| formula | space group | case | theory | remark | result |
|---|---|---|---|---|---|
| BaAgF5 | Immm | - | ML-r2SCAN | - | predicted band gap 1.10 eV |
| CaAl2O4 | P21 | neutral O vacancy, O-rich | ML-r2SCAN | - | formation energy 6.44 eV |
| Na2Ag2C9N8 | P-1 | Sc on the Na site | ML-r2SCAN with HSE06 band edges | further charges may be stable | transition level above valence band (0/-1) 3.81 eV |
| amorphous SiO2/HfO2 stack with an oxide layer whose cations are 50% actinium and 50% germanium | - | - | ML-r2SCAN | a learned potential made the glass; this method failed a lab check; the HfO2 is largely crystalline | threshold shift -0.412 V |